Estimates, from a fitted model

Columns: ML-estimated band gap energy [electron volts]; ML-estimated enthalpy of formation [eV/atom]; ML-estimated volume per atom [Å³]; ML-estimated temperature of fusion [K]; ML-estimated elastic modulus E [GPa]
Mn$_{2.25}$V$_3$SbPb$_{0.75}$O$_{12}$: 1.9 -2.2 12.68 1370 110
Cs$_2$GeI$_5$Br (Fm$\bar{3}$m): 1.3 -1.1 41.6 691 14.1
NaScTe$_{1.2}$Se$_{0.8}$ (R$\bar{3}$m): 1.6 -1.5 26.5 1459 57
Ca$_3$Ag$_6$Ge$_2$O$_{10}$: 2.4 -1.6 14.48 1285 59
Ga$_2$Se$_{0.9}$Te$_{2.1}$: 1.3 -0.60 29.3 1111 48.9
Re3Se4O: 1.0 -0.56 19.81 1332 76
Ba$_{0.604}$Eu$_{0.387}$Ti$_{0.41}$Pb$_{0.6}$O$_{2.97}$: 2.2 -2.7 14.26 1812 163
Rb$_2$In$_3$AgSe$_6$: 1.7 -0.8 31.0 1056 31.1
Cu2Zn0.55Sn1.45S1.68Se2.32: 1.1 -0.46 22.4 1019 63
BaTiS$_2$O$_7$: 3.4 -2.4 14.24 1161 68
Rb3Sb2Cl9: 2.8 -1.5 31.8 813 19.4
CrCuBiS4: 0.64 -0.57 19.63 1133 77
KBe0.15Hg0.85As: 0.27 -0.38 28.6 898 41.6
LaEuO$_3$: 3.6 -3.6 15.61 2454 150
LaBi(AsO$_4$)$_2$: 3.9 -2.0 13.54 1419 116
Bi$_3$IrO$_7$: 0.56 -1.1 14.08 1289 137
BaRuTe: 0.9 -0.9 29.2 1586 62
SrTaAsO$_2$: 0.9 -2.4 16.55 1971 163
AgHS (P2$_1$/m): 2.6 -0.10 16.38 622 24.9
Fe$_{0.04}$Mn$_{0.96}$O$_4$S: 4.9 -1.8 12.27 1132 85
YbVS4: 1.2 -1.3 21.2 1370 57
RbLuTe2 (R-3m): 2.5 -1.5 35.7 1579 46.4
BeHg$_3$S$_4$: 1.5 -0.44 21.7 1170 62
Cu$_{1.89}$Ag$_{0.04}$Zn$_{0.98}$Si$_{1.03}$Se$_4$: 2.2 -0.52 21.3 1246 76
LiCeCoO$_4$: 1.7 -2.5 11.18 1577 151
AlNa$_4$Te$_8$: 1.2 -0.63 32.0 750 22.8
Ga$_{0.68}$Al$_{0.32}$P: 2.4 -0.61 20.4 1753 130
CdTa$_2$O$_6$ (cadmium metatantalate) (C2/c): 3.9 -2.7 12.14 1934 190
KBiAg2Se3: 1.0 -0.50 26.7 933 34.2
Ba$_{0.05}$Sr$_{1.95}$MgH$_6$: 3.6 -0.50 12.44 1120 81
KNb3Mo2S12: 0.80 -1.0 21.2 1378 57